All values below are estimates from a machine-learned model of what the named method would give, not calculations or measurements. Some random noise has been added.

[estimated r2SCAN] The film-substrate work of separation (including relaxation, with the impurity remaining on the surface where it is more stable) for CrB-type NbB(010) coated with TiN(001), with Al impurities at 1.1e15 cm⁻² at the boundary (remark: not checked against measurements) is 1.0 J/m².
In the estimated r2SCAN+rVV10 description of an interface holding H at 0.12 monolayer coverage between Cr(110) and Sn-ended Zr2SnC(0001) (211 MAX structure) (remark: this method has passed no lab check, and failed one on pairs that react), the work of separation (relaxed, with the impurity staying on whichever surface gives the lower energy) is about 3.0 J/m2.
Estimated r2SCAN predicts the film-substrate work of separation (including relaxation, with the impurity remaining on the surface where it is more stable) for an overlayer of Pb(111) on NbB(010) (CrB structure) with 4.8e14 H atoms per square centimetre at the buried interface (remark: not checked against measurements) to be 1.76 J/m2.
Result for the NiAl(110)/Sc2O3(110) (bixbyite structure) junction incorporating Mg at 7.3 atoms per nm² (remark: not checked against measurements), estimated r2SCAN level, relaxed work of adhesion: 1.4 J/m².
With estimated r2SCAN+rVV10, the separation energy per unit area (after relaxation, impurity kept on the side that minimizes the energy) for the Au(111)-on-scheelite-type BaWO4(001) interface carrying 10.6 atoms/nm² of Si (remark: this method failed a lab check: a work of adhesion's change between two substrates) is 0.4 J/m2.
The estimated r2SCAN functional places the work of separation (relaxed, with the impurity staying on whichever surface gives the lower energy) for W(110) on tungsten carbide-type TaN(10-10) with O at an areal density of 9.5 nm^-2 between them (remark: not checked against measurements) at 0.0 J/m2.
Evaluating the relaxed adhesion energy (work per area to split the interface, minimized over which surface keeps the impurity) for Rh(111) bonded to HfO2(001) (tetragonal zirconia structure) with a sheet density of 6.5e14 F atoms per cm² in between (remark: this method failed a lab check: a work of adhesion's change between two substrates) with estimated r2SCAN+rVV10 gives 2.3 J/m2.
Within estimated r2SCAN+rVV10, the relaxed interfacial work of separation for the Cu(111)/WSi2(001) (molybdenum disilicide structure) boundary decorated with Cr at a coverage of 0.20 ML (remark: this method has passed no lab check, and failed one on pairs that react) comes to about 3.3 J/m2.
With estimated r2SCAN, the relaxed separation work for In(101) on Hf-ended SrHfO3(101) (orthorhombic perovskite structure) with B at 0.57 monolayer coverage trapped beneath the film (remark: not checked against measurements) is 0.6 J/m².
